Estimates, from a fitted model

# ML-estimated bulk modulus [GPa]; ML-estimated Young's modulus [GPa]; ML-estimated thermal expansion coefficient [10⁻⁶/K]; ML-estimated hardness [GPa]
Al3Rh = 138 190 11.9 7.1
Si12Y = 90 130 6.9 8.8
Ca0.3Sr0.7NiB0.97N0.94 = 111 150 11.6 8.0
Ti0.14V0.86S (space group P63/mmc) = 110 160 13.4 5.1
B13Sb2 = 147 350 5.1 23.9
CINdO2 = 42.1 50 15.8 2.94
Ni6Sc = 168 200 11.6 4.35
Bi2Eu4O9 = 101 120 9.5 6.3
Mg(ClO3)2 = 21.3 36 37.3 1.99
Cr2GeO4 = 133 170 8.4 10.8
Ca2.98Mg0.02Fe1.96B0.04Si3O12 = 156 220 6.7 13.0
FePSe = 130 280 9.5 9.6
FeO4Zn2 = 160 140 9.4 7.3
CaMoO6Te (space group P21212) = 59 75 15.4 3.77
AsNi3 = 177 150 14.5 4.64
Rb2Zr6.85Sn0.15Cl18 = 25.1 37 23.5 2.34
Dy2Zr0.8Hf1.2O7 = 167 230 8.4 12.4
Al2Ge3Mg3O12 = 161 220 6.7 13.5
Pd0.47Mn0.53 (space group Fm-3m) = 130 170 12.6 3.39
RbFe(SiO3)2 = 63 90 9.9 8.1
Ca0.931Pd0.6Mg1.461Al0.008 = 44.2 53 19.8 2.44
V0.16Ta0.84 = 187 170 7.2 1.93
K3CoBr5 = 14.6 18 32.4 0.57
CrI = 23.5 31 19.2 1.37
EuFe2N9 (space group P6/mmm) = 47.1 61 15.7 3.90
C3Hf4O (space group Cmmm) = 246 400 7.4 25.5
Nd4Se3 = 63 79 13.3 2.99
Mn2O = 117 160 15.6 7.1
Sc2Si4N6C = 179 320 3.7 20.6
Be0.43Zn0.57O = 164 190 6.5 7.9
EuFe4RbSb4 = 41.5 62 21.6 3.30
BaC2O6 (space group Cmcm) = 41.5 43 23.5 2.17